Machine-learning estimates, not calculations

| formula | space group | system | theory | remark | result |
|---|---|---|---|---|---|
| monoclinic ZrO2 | - | Fe_i–Si_Zr center | ML-HSE06 | shallow levels aren't counted | transition level ε(1+/0) measured from the VBM 3.71 eV |
| β-Ga2O3 | C2/m | interstitial Ga next to interstitial O | estimated HSE06 | shallow levels aren't counted | transition level ε(3+/1+) measured from the VBM 1.72 eV |
| AlN | - | Va_N–I_N center | ML-predicted HSE06 | shallow levels aren't counted | transition level ε(1−/2−) measured from the VBM 5.47 eV |
| rutile SnO2 | P42/mnm | Cd on Sn's site next to a vacancy of O | ML-predicted HSE06 | - | association energy for Cd_Sn^2- + Va_O^2+ -> (Cd_Sn–Va_O)^0 (energy released on pairing) 2.45 eV |
| zinc-blende SiGe | F-43m | Mg on Si's site next to Sn on Ge's site, an ordered alloy | ML-HSE06 | - | association energy for Mg_Si^0 + Sn_Ge^0 -> (Mg_Si–Sn_Ge)^0 (energy released on pairing) 0.32 eV |
| hexagonal La2O3 | - | Cu_i–Re_La center | ML-estimated HSE06 | - | association energy for Re_La^0 + Cu_i^1- -> (Re_La–Cu_i)^1- (energy released on pairing) 1.44 eV |
| diamond-cubic C | Fd-3m | Be hopping between interstitial positions, charge state +2 | ML-estimated r²SCAN | - | migration barrier 0.86 eV |
| ZnTe | - | Br hopping between interstitial positions, charge state -1 | ML-HSE06 | - | migration barrier 0.99 eV |
| monoclinic HfO2 | P21/c | Re_Hf–N_O center | ML-HSE06 | - | association energy for N_O^1- + Re_Hf^1+ -> (N_O–Re_Hf)^0 (energy released on pairing) 0.75 eV |
| rutile GeO2 | P42/mnm | Sr on Ge's site next to Sr on Ge's site | ML-estimated HSE06 | shallow levels aren't counted | transition level ε(3−/4−) measured from the VBM 2.64 eV |
| Si | - | interstitial vanadium atom adjacent to a Na substitutional | ML-HSE06 | - | association energy for Na_Si^0 + vanadium_i^2+ -> (Na_Si–vanadium_i)^2+ (energy released on pairing) 1.44 eV |
| GaN | - | Hf_Ga–B_Ga center | surrogate HSE06 | - | association energy for neutral pair from neutral constituents (energy released on pairing) 0.16 eV |